## a-ZrO2 with a crystalline W3Cr overlayer, interfacial oxygen 7 nm⁻²
ML-DFT-r2SCAN results
remark: a learned potential made the glass; this method failed a lab check
WF_eff: 4.27 eV

## HfAlCN in P3m1, F on N's site
ML-r²SCAN with HSE06 band edges results
remark: further charges may be stable
acceptor ionization energy (0/-1): 2.12 eV

## trigonal Bi3Sc3Mo2Se13 in P312, (0001)-oriented surface
ML-r²SCAN+rVV10 results
ionization potential: 5.95 eV

## tetragonal Na2K2PdPtC4 in P41212
ML-DFT-r2SCAN results
compression modulus: 45.9 GPa